Learned estimates of DFT results for real and hypothetical materials (not first-principles results)

ML-r²SCAN+U predicts that Ba2ZnSn2F14 (C2/c, no. 15) has a predicted band gap with SOC of 5.48 eV.